{"compound": "a-HfSiO₄ with an AuSr overlayer, with 4.5 interfacial O atoms per nm²", "method": "ML-DFT-r2SCAN", "remark": "a learned potential made the glass", "unrelaxed work of separation [J m-2]": 2.08}
{"compound": "bilayer Ni2SbTe2", "method": "ML-r2SCAN+rVV10", "remark": "this method failed a lab check", "ideal work of separation [J m-2]": 0.423}
{"compound": "Sc6Co2Ir", "space_group": "Immm", "method": "ML-DFT-r2SCAN", "bulk modulus B_0 [GPa]": 88}
{"compound": "K₄La₃CeS₈", "space_group": "No. 166", "method": "ML-r2SCAN+rVV10", "bulk modulus B_0 [GPa]": 42.9}
{"compound": "ML InSe/ZrSiSe", "method": "ML-r2SCAN+rVV10", "unrelaxed work of separation W_sep [J m-2]": 0.28}
{"compound": "Pm-3m PrHg(100) on F-43m AlSb(110)", "method": "ML-r2SCAN+rVV10 with HSE06 band edges", "remark": "this method failed a lab check; 4f levels left out", "E_c − E_F at the interface [eV]": 0.86}
{"compound": "ScAu on a ZnO (0001) substrate", "method": "ML-DFT-r2SCAN", "interfacial energy [J m-2]": -4.13}
{"compound": "Mg2Sc3Al3As6P4", "space_group": "P-1", "system": "Ni on Al's site", "method": "ML-r2SCAN+rVV10 with HSE06 band edges", "remark": "further charges may be stable", "(0/+) thermodynamic transition level above the valence band edge [eV]": 0.18}
{"compound": "VSi₂ on a ZnO (000-1) substrate", "method": "ML-DFT-r2SCAN", "interfacial energy [J m-2]": 0.11}
{"compound": "amorphous Si–La–Ti–O (20.6 at.% Si, 9.4 at.% La, 4.9 at.% Ti and 65.1 at.% O)", "method": "ML-DFT-r2SCAN", "remark": "a learned potential made the glass", "formation energy [eV atom⁻¹]": -3.18}
{"compound": "film of hexagonal MoTe₂ (0001) on Sr₃SiO₅ (101)", "method": "ML-r2SCAN+rVV10 with HSE06 band edges", "valence band offset E_v(MoTe₂) − E_v(Sr₃SiO₅) [eV]": 1.13}
{"compound": "TmAgSe2", "space_group": "P212121", "system": "(001) surface", "method": "ML-r2SCAN+D4", "surface energy γ [J m-2]": 0.57}
{"compound": "TeO₃", "space_group": "No. 176", "method": "ML-DFT-r2SCAN", "static dielectric constant κ": 7.3}
{"compound": "NbIr on a GaN (0001) substrate", "method": "ML-r2SCAN with HSE06 band edges", "remark": "this method failed a lab check", "E_c − E_F at the interface [eV]": 1.04}
{"compound": "YGaN₂", "space_group": "No. 122", "method": "ML-DD-r2SCANH with spin-orbit coupling", "predicted band-gap energy [eV]": 3.67}
{"compound": "Sn4Te3", "space_group": "I-43d", "system": "(211) surface", "method": "ML-RPBE", "*OOH adsorption energy ΔE from RPBE [eV]": 3.60}
{"compound": "amorphous Si–P–B–O (19.2 at.% Si, 10.5 at.% P, 2.2 at.% B and 68.1 at.% O)", "method": "ML-r2SCAN+rVV10", "remark": "a learned potential made the glass", "E [GPa]": 57}
{"compound": "Ta₃Tl₃V₂O₁₄", "space_group": "No. 2", "method": "ML-DFT-PBEsol", "bulk modulus B_0 [GPa]": 54}
{"compound": "RbMnZnAs₂", "space_group": "No. 131", "method": "ML-DFT-r2SCAN", "bulk modulus B_0 [GPa]": 34.0}
{"compound": "amorphous SiO2/HfO2 with an oxide layer of 75% Nb and 25% Ga", "method": "ML-DFT-r2SCAN", "remark": "a learned potential made the glass; this method failed a lab check; the HfO2 is largely crystalline", "V_t shift [V]": -0.093}
{"compound": "Cmcm Sr2Ta2O7(010) on R-3m Sb2Te3(0001)", "method": "ML-r2SCAN+rVV10 with HSE06 band edges", "valence band offset E_v(Sr₂Ta₂O₇) − E_v(Sb₂Te₃) [eV]": -2.60}
{"compound": "Ca₂P₂S₇", "space_group": "No. 74", "system": "uranium on the phosphorus site", "method": "ML-DFT-HSE06", "remark": "further charges may be stable", "(-/0) thermodynamic transition level above the valence band edge [eV]": 1.58}
{"compound": "amorphous Sn58Si27Ge15 oxide", "method": "ML-r2SCAN+rVV10", "remark": "a learned potential made the glass", "E [GPa]": 88}
{"compound": "Sr₃BiAlO₆", "space_group": "No. 14", "method": "ML-DFT-r2SCAN", "predicted band-gap energy [eV]": 2.57}
{"compound": "film of Ag₂SO₄ (001) on BaSnO₃ (100)", "method": "ML-r2SCAN+rVV10 with HSE06 band edges", "valence band offset E_v(Ag₂SO₄) − E_v(BaSnO₃) [eV]": 0.59}
{"compound": "AgP₇", "space_group": "No. 142", "method": "ML-DFT-r2SCAN", "valence-band hole effective mass [mₑ]": 1.21}
{"compound": "junction between Si₀.₇₈₁₂₅Ge₀.₁₅₆₂₅Sn₀.₀₆₂₅ and AlAsP (43.75% P), pseudomorphic on Ge(110)", "method": "ML-HSE06 + SOC", "remark": "this method failed a lab check", "valence band offset E_v(Si₀.₇₈₁₂₅Ge₀.₁₅₆₂₅Sn₀.₀₆₂₅) − E_v(AlAs₀.₅₆₂₅P₀.₄₃₇₅) [eV]": 0.83}
{"compound": "amorphous Co52B36Ba12", "method": "ML-DFT-r2SCAN", "remark": "a learned potential made the glass", "mass density [g/cm³]": 6.56}
{"compound": "NaYAl₇Ge₂", "space_group": "No. 2", "method": "ML-r2SCAN, quasi-harmonic to first order", "α_V/3 at room temperature (r2SCAN) [ppm/°C]": 17.4}
{"compound": "Nb5Si3P", "space_group": "P63/mcm", "system": "(10-11) surface", "method": "ML-DFT-r2SCAN", "surface energy γ [J m-2]": 2.19}
{"compound": "C₁₂H₁₈CdN₁₀O₁₀As₂", "space_group": "No. 2", "method": "ML-r2SCAN+rVV10", "formation enthalpy [eV atom⁻¹]": -0.44}
{"compound": "amorphous Ta0.6Y0.4O2.1 on monolayer WSe2", "method": "ML-r2SCAN with hybrid band edges", "remark": "a learned potential made the glass; this method failed a lab check", "electron injection barrier [eV]": 1.08}